Surrogate-model predictions

{"formula": "SnO2", "sg": "P42/mnm", "case": "H migration by the interstitial mechanism, rutile, charge -1", "xc": "surrogate HSE06", "migration barrier [eV]": 0.59}
{"formula": "rock-salt tantalum(IV) carbide", "case": "Ba–vacancy pair moving on the C sublattice", "xc": "ML-r2SCAN", "migration barrier [eV]": 4.54}
{"formula": "4H-carborundum", "case": "Co–vacancy pair moving on the C sublattice, charge state -2", "xc": "ML-predicted r2SCAN", "migration barrier [eV]": 3.7}
{"formula": "rock-salt titanium(IV) carbide", "case": "Be–vacancy pair moving on the C sublattice", "xc": "estimated r2SCAN", "migration barrier [eV]": 4.03}
{"formula": "diamond-cubic carbon", "case": "Re_i diffusion, charge state 0", "xc": "ML-predicted r2SCAN", "migration barrier [eV]": 3.13}
{"formula": "zinc-blende gallium(III) antimonide", "case": "Hf_i diffusion, charge state +4", "xc": "estimated r2SCAN", "migration barrier [eV]": 1.7}
{"formula": "monoclinic hafnium(IV) oxide", "case": "I–vacancy pair moving on the O sublattice, charge state +1", "xc": "surrogate r2SCAN", "migration barrier [eV]": 3.21}
{"formula": "bixbyite diindium trioxide", "case": "W–vacancy pair moving on the In sublattice, charge state 0", "xc": "surrogate r2SCAN", "migration barrier [eV]": 3.31}
{"formula": "BAs", "sg": "F-43m", "case": "Cu migration by the vacancy mechanism, zinc-blende, on B's site, paired with a vacancy of B, charge +1", "xc": "ML-predicted r2SCAN", "migration barrier [eV]": 3.08}
{"formula": "zinc-blende gallium monophosphide", "case": "Mn_i diffusion, charge state +2", "xc": "ML-estimated r2SCAN", "migration barrier [eV]": 0.9}
{"formula": "tetragonal zirconium(IV) oxide", "case": "Nb–vacancy pair moving on the Zr sublattice, charge state -3", "xc": "ML-estimated HSE06", "migration barrier [eV]": 3.61}
{"formula": "hexagonal boron nitride", "case": "Br_i diffusion, charge state +3", "xc": "ML-estimated HSE06", "migration barrier [eV]": 0.7}
{"formula": "zinc-blende ZnSe", "case": "Pd_i diffusion, charge state +1", "xc": "ML-predicted r2SCAN", "migration barrier [eV]": 0.26}
{"formula": "MoS2", "sg": "P63/mmc", "case": "vanadium migration by the interstitial mechanism, bulk 2H, charge +1", "xc": "ML-estimated r2SCAN", "migration barrier [eV]": 1.17}
{"formula": "wurtzite zinc monoxide", "case": "Br–vacancy pair moving on the O sublattice, charge state +1", "xc": "ML-estimated r2SCAN", "migration barrier [eV]": 2.65}
{"formula": "rhombohedral lithium metatantalate", "case": "H_i diffusion, charge state -1", "xc": "ML-predicted r2SCAN", "migration barrier [eV]": 0.76}
{"formula": "rock-salt magnesium monoxide", "case": "P_i diffusion, charge state +5", "xc": "surrogate HSE06", "migration barrier [eV]": 3.38}
{"formula": "α-quartz silicon(IV) oxide", "case": "H_i diffusion, charge state +1", "xc": "ML-predicted r2SCAN", "migration barrier [eV]": 0.41}
{"formula": "zinc-blende ZnTe", "case": "Nb–vacancy pair moving on the Zn sublattice, charge state -2", "xc": "estimated r2SCAN", "migration barrier [eV]": 1.43}
{"formula": "hexagonal lanthanum sesquioxide", "case": "Ni–vacancy pair moving on the La sublattice, charge state -2", "xc": "estimated r2SCAN", "migration barrier [eV]": 1.96}
{"formula": "diamond-cubic germanium", "case": "Si–vacancy pair moving on the Ge sublattice, charge state 0", "xc": "estimated r2SCAN", "migration barrier [eV]": 0.95}
{"formula": "θ-aluminum(III) oxide", "case": "Re_i diffusion, charge state +3", "xc": "ML-estimated HSE06", "migration barrier [eV]": 1.47}
{"formula": "Cu2O", "sg": "Pn-3m", "case": "vanadium migration by the interstitial mechanism, cuprite, charge +1", "xc": "ML-estimated r2SCAN", "migration barrier [eV]": 0.87}
{"formula": "ZrSiO4", "sg": "I41/amd", "case": "As migration by the interstitial mechanism, zircon-type, charge +5", "xc": "surrogate r2SCAN", "migration barrier [eV]": 1.5}
{"formula": "diamond-cubic elemental silicon", "case": "Sr–vacancy pair moving on the Si sublattice, charge state +2", "xc": "ML-predicted HSE06", "migration barrier [eV]": 2.39}
{"formula": "α-quartz germanium(IV) oxide", "case": "Fe_i diffusion, charge state 0", "xc": "estimated r2SCAN", "migration barrier [eV]": 0.38}
{"formula": "BeO", "sg": "P63mc", "case": "Au migration by the interstitial mechanism, wurtzite, charge +1", "xc": "estimated r2SCAN", "migration barrier [eV]": 0.77}
{"formula": "fcc gold", "case": "As–vacancy pair moving on the Au sublattice", "xc": "ML-estimated r2SCAN", "migration barrier [eV]": 0.25}
{"formula": "rhombohedral lanthanum aluminium oxide", "case": "Sc_i diffusion, charge state +1", "xc": "ML-r2SCAN", "migration barrier [eV]": 1.43}
{"formula": "bixbyite yttrium sesquioxide", "case": "Ni–vacancy pair moving on the Y sublattice, charge state -2", "xc": "ML-predicted r2SCAN", "migration barrier [eV]": 2.51}
{"formula": "YOF", "sg": "R-3m", "case": "Na migration by the interstitial mechanism, rhombohedral, charge +1", "xc": "ML-estimated r2SCAN", "migration barrier [eV]": 1.4}
{"formula": "β-trisilicon tetranitride", "case": "Zn_i diffusion, charge state 0", "xc": "ML-predicted HSE06", "migration barrier [eV]": 0.14}